Estimated by a model fitted to DFT

β-Ga2O3 (C2/m), Nb on the Ga site paired with a vacancy on the Ga site by ML-HSE06 (remark: shallow levels aren't counted) => distance of the +1/0 level below the conduction band 2.87 eV
HfSiO4 (I41/amd), complex of substitutional Mo on the Hf site and In at a site normally held by Si at nearest-neighbour separation by ML-HSE06 => charge-neutral pair binding energy 3.17 eV
GeO2 (P3121), Y(i) in charge state +1, α-quartz by estimated r2SCAN => migration barrier 0.89 eV
β-Si3N4, S_N substitution next to an extra, interstitial Mn atom by ML-predicted HSE06 => binding energy for E_F pinned at the valence band's top -1.64 eV